Estimated by a model fitted to DFT

Calculations on Hf3AlN (010) (Cmcm) grown on Mo (110) (Im-3m) with ML-r2SCAN+rVV10 yield a work of separation W_sep of 4.92 J/m2. Calculations on P63/mmc Dy(0001) on P6/mmm AlB2(0001) with ML-r2SCAN+rVV10 yield a work of separation W_sep of 4.47 J/m2. Calculations on Fm-3m Fe3Al(100) on R-3m RbHoS2(0001) with ML-r2SCAN+rVV10 (remark: this method failed a lab check: work of separation) yield a work of separation W_sep of 0.29 J/m2. Calculations on Ca5P3O12F (0001) (P63/m) grown on MoS2 (0001) (P63/mmc) with ML-r2SCAN+rVV10 yield a work of separation W_sep of 0.31 J/m2. With ML-r2SCAN+rVV10, we obtain for P4/mmm TiAlN2(001) [rock salt (100)] on P4/mmm MnPd(101) a work of separation W_sep of 2.11 J/m2. With ML-r2SCAN+rVV10, we obtain for GaAs (111)B (F-43m) grown on BaTe3 (100) (P-421m) a work of separation W_sep of 0.69 J/m2. With ML-r2SCAN+rVV10, we obtain for Pd(001) on B-ended W2B(001) (CuAl2 structure) (remark: this method has passed no lab check, and failed one on pairs that react) a work of separation W_sep of 4.44 J/m2. With ML-r2SCAN+rVV10, we obtain for SmRh (110) (Pm-3m) grown on TiAlN2 (110) (P4/mmm) [rock salt (100)] a work of separation W_sep of 1.96 J/m2. With ML-r2SCAN+rVV10, we obtain for Rh (100) (Fm-3m) grown on InSb (100) (F-43m) (remark: this method failed a lab check: work of separation) a work of separation W_sep of 3.02 J/m2. With ML-r2SCAN+rVV10, we obtain for TeO3 (01-12) (R-3c) grown on Ca3SnO (110) (Pm-3m) a work of separation W_sep of 4.12 J/m2. Calculations on Pd7Se4 (010) (P21212) grown on YSi2 (11-20) (P6/mmm) with ML-r2SCAN+rVV10 yield a work of separation W_sep of 2.58 J/m2. With ML-r2SCAN+rVV10, we obtain for Pm-3m LaZn(100) on P-3m1 BaMg2P2(0001) (remark: this method failed a lab check: work of separation) a work of separation W_sep of 1.39 J/m2.